Surrogate-model predictions

Crystal; Theory; Remark; Result
Pbam Bi2Al4O9(010) on Fm-3m LiBr(100); surrogate r2SCAN+rVV10; -; ideal work of separation (W_sep) 0.25 J/m^2
I4/mcm W2B(101) on Fm-3m LaMg3(110); surrogate r2SCAN+rVV10; -; ideal work of separation (W_sep) 3.03 J/m^2
cubic Pd3Sn(100)/hexagonal WS2(0001); surrogate r2SCAN+rVV10; this method failed a lab check: work of separation; ideal work of separation (W_sep) 1.37 J/m^2
I41/a CaWO4(001) on P63/mmc BN(0001); surrogate r2SCAN+rVV10; -; ideal work of separation (W_sep) 0.34 J/m^2
cubic ZnSe(110)/orthorhombic CoAsS(010); surrogate r2SCAN+rVV10; -; ideal work of separation (W_sep) 0.67 J/m^2
P63/mcm Zr5Si3(0001) on P-3m1 Ta2C(0001); surrogate r2SCAN+rVV10; -; ideal work of separation (W_sep) 4.49 J/m^2
Os(0001)/B-terminated VB2(0001) interface; surrogate r2SCAN+rVV10; this method has passed no lab check, and failed one on pairs that react; separation work 4.61 J/m^2
Fm-3m Co2MnSi(111) on Pm-3m LuPd(100); surrogate r2SCAN+rVV10; -; ideal work of separation (W_sep) 4.01 J/m^2
hexagonal Tm(0001)/tetragonal ThOSe(001); surrogate r2SCAN+rVV10; this method failed a lab check: work of separation; ideal work of separation (W_sep) 1.78 J/m^2
cubic ThN(100)/cubic C(110); surrogate r2SCAN+rVV10; this method failed a lab check: work of separation; ideal work of separation (W_sep) 3.96 J/m^2
hexagonal Be(10-10)/hexagonal Ru(0001); surrogate r2SCAN+rVV10; -; ideal work of separation (W_sep) 5 J/m^2
Fddd TiSi2(111) on Fm-3m Al(111); surrogate r2SCAN+rVV10; -; ideal work of separation (W_sep) 1.86 J/m^2
tetragonal Ta2Ni(110)/α-Cr2O3(0001); surrogate r2SCAN+rVV10; this method failed a lab check: work of separation; ideal work of separation (W_sep) 4.55 J/m^2
Chevrel-phase Mo3Te4(01-12)/B2 YAg(110); surrogate r2SCAN+rVV10; -; ideal work of separation (W_sep) 1.55 J/m^2
C15 YNi2(111)/tetragonal Hf3Te2(001); surrogate r2SCAN+rVV10; -; ideal work of separation (W_sep) 1.52 J/m^2
cubic YMg(110)/MAX-phase Ti2AlN(0001); surrogate r2SCAN+rVV10; -; ideal work of separation (W_sep) 3.07 J/m^2
I4/mcm Ta2Ni(110) on Pa-3 PdAs2(100); surrogate r2SCAN+rVV10; -; ideal work of separation (W_sep) 3.89 J/m^2
fcc Pd(100)/orthorhombic RuSb2(101); surrogate r2SCAN+rVV10; this method failed a lab check: work of separation; ideal work of separation (W_sep) 2.97 J/m^2
rhombohedral CaCO3(10-14)/hexagonal ZnO(10-10); surrogate r2SCAN+rVV10; -; ideal work of separation (W_sep) 1.31 J/m^2
cubic BaSnO3(100)/orthorhombic PbCl2(100); surrogate r2SCAN+rVV10; -; ideal work of separation (W_sep) 0.59 J/m^2
α2-Ti3Al(10-10)/orthorhombic FeSe2(001); surrogate r2SCAN+rVV10; this method failed a lab check: work of separation; ideal work of separation (W_sep) 3.88 J/m^2
Fd-3m MgCu2(100) on Fm-3m LaSe(100); surrogate r2SCAN+rVV10; -; ideal work of separation (W_sep) 1.4 J/m^2
antifluorite Rh2P(100)/fcc Au(100); surrogate r2SCAN+rVV10; -; ideal work of separation (W_sep) 3.28 J/m^2
tetragonal CoPt(101)/cubic KCl(110); surrogate r2SCAN+rVV10; this method failed a lab check: work of separation; ideal work of separation (W_sep) 0.52 J/m^2
ZrSi2-type HfGe2(021)/rhombohedral CuAlO2(01-12); surrogate r2SCAN+rVV10; this method failed a lab check: work of separation; ideal work of separation (W_sep) 0.72 J/m^2
orthorhombic Ru5Si3(010)/β′-TaRu(111); surrogate r2SCAN+rVV10; -; ideal work of separation (W_sep) 5.63 J/m^2
bcc W(111)/trigonal HfSe2(0001); surrogate r2SCAN+rVV10; this method failed a lab check: work of separation; ideal work of separation (W_sep) 1.47 J/m^2
cubic YIr2(111)/tetragonal SrGa4(112); surrogate r2SCAN+rVV10; -; ideal work of separation (W_sep) 2.9 J/m^2
cubic FeCo(110)/Heusler Co2MnSn(110); surrogate r2SCAN+rVV10; -; ideal work of separation (W_sep) 4.77 J/m^2
tetragonal Ta3B2(110)/rhombohedral Bi(0001); surrogate r2SCAN+rVV10; -; ideal work of separation (W_sep) 2.14 J/m^2
hcp Os(0001)/orthorhombic BaI2(101); surrogate r2SCAN+rVV10; this method failed a lab check: work of separation; ideal work of separation (W_sep) 0.71 J/m^2
P63/mmc Na3P(0001) on P-3m1 Ac2O3(0001); surrogate r2SCAN+rVV10; -; ideal work of separation (W_sep) 0.54 J/m^2